Estimated by a model fitted to DFT

compound  method  remark  work of separation [J/m^2]
graphite-structured C(0001)–Ni(001) interface  ML-estimated r²SCAN+rVV10  this method failed its lab check  0.6
film of I-43m Li3NbO4(100) on Fm-3m LiCl(100)  ML-estimated r²SCAN+rVV10  -  0.4
film of F-43m BeTe(110) on P-6m2 InSe(0001)  ML-estimated r²SCAN+rVV10  -  0.2
film of I4/mmm MoSi2(101) on P-3m1 Sb2Te(0001)  ML-estimated r²SCAN+rVV10  -  1.2
film of Fd-3m ZrW2(111) on Fd-3m Ge(111)  ML-estimated r²SCAN+rVV10  this method failed a lab check: work of separation  3.3
film of I4/mmm ZrH2(101) on Ibam Ba2ZnBi2(011)  ML-estimated r²SCAN+rVV10  this method failed a lab check: work of separation  1
film of R32 Ni3S2(10-11) on P2_1/m Bi2In4S9(100)  ML-estimated r²SCAN+rVV10  this method failed a lab check: work of separation  0.6
film of R-3m PdCoO2(0001) on I4/mmm TiAl3(001)  ML-estimated r²SCAN+rVV10  -  5.6
film of I4/mmm NbPd3(112) on R-3m KLaTe2(10-11)  ML-estimated r²SCAN+rVV10  this method failed a lab check: work of separation  1.2
film of Fm-3m Ir(111) on Pmmn TaNi3(010)  ML-estimated r²SCAN+rVV10  -  5.4
I4/mmm HfH2(112) on Fm-3m Pd(110)  ML-estimated r²SCAN+rVV10  -  4.1
film of P6/mmm YCu5(10-10) on Pm-3m CoAl(100)  ML-estimated r²SCAN+rVV10  -  4.1
film of Pnma Ir3Si4(100) on P4_2/nmc ZrO2(001)  ML-estimated r²SCAN+rVV10  this method failed a lab check: work of separation  1.8
film of Cmcm Pd3S(001) on P2_1/m HfSe3(001)  ML-estimated r²SCAN+rVV10  this method failed a lab check: work of separation  1.4
film of Pnnm PtGe2(010) on Pm-3m CsAu(110)  ML-estimated r²SCAN+rVV10  this method failed a lab check: work of separation  1
film of P6/mmm TaB2(10-11) on Pm-3m YAg(110)  ML-estimated r²SCAN+rVV10  -  2.7